Estimates, from a fitted model

For each compound: ML-estimated forbidden gap [eV]; ML-estimated thermal conductivity [W/(m K)]; ML-estimated enthalpy of formation [eV/atom]; ML-estimated θ_D [K]
Ni(InO$_2$)$_2$ 2.60, 7.1, -1.71, 410
As$_2$Cd$_4$Cl$_3$ 1.91, 1.0, -0.74, 180
Cu$_{0.15}$Mg$_{4.85}$Te$_4$Br$_2$O$_{12}$ 3.93, 2.1, -1.95, 300
Y$_8$H$_{15}$C$_{2.95}$Si$_{0.05}$ClO$_{25}$ 6.09, 1.7, -2.34, 450
CdGaInSe$_4$ (#82) 2.12, 1.7, -0.71, 200
NaScRb2Cl6 5.43, 1.1, -2.37, 230
BiH$_3$ 2.29, 4.1, 0.28, 150
Zn2Mo0.2S0.8SeO7 4.66, 1.6, -1.55, 340
K$_{0.4}$Tl$_{3.6}$PbSe$_3$ 0.74, 0.36, -0.45, 120
SrLi$_2$SiS$_4$ 4.34, 2.3, -1.60, 350
Li0.4Na0.6AsSe2 1.63, 0.9, -0.61, 200
RbCuS4 1.68, 1.1, -0.52, 210
Ba2Ca2B3.98Au0.02O10 4.98, 2.2, -3.07, 380
Cs$_{0.95}$Rb$_{0.05}$Br 7.01, 0.75, -2.10, 140
Eu$_3$Ag$_2$Si$_2$Se$_8$ 2.17, 0.79, -1.23, 190
Cs$_2$Sc$_2$Sb$_2$S$_9$ 2.07, 0.9, -1.19, 210
Zr$_{0.86}$Ti$_{0.14}$S$_3$ 1.75, 3.7, -1.54, 300
Ga$_{0.24}$In$_{0.76}$As 0.55, 9, -0.31, 260
Cu$_{1.2}$Ni$_{0.8}$V$_2$O$_7$ 2.07, 2.1, -1.90, 400
WS$_{1.51}$Se$_{0.49}$ 1.95, 51, -0.84, 250
La$_3$BSe$_3$O$_3$ 2.05, 1.9, -2.79, 260
ZrNF (R-3m) 3.13, 6.8, -2.81, 520
Sr$_4$AlAgSe$_6$ 2.63, 0.63, -1.75, 230
Ba$_{0.88}$Sr$_{1.12}$ZnWO$_6$ 3.59, 2.3, -2.72, 360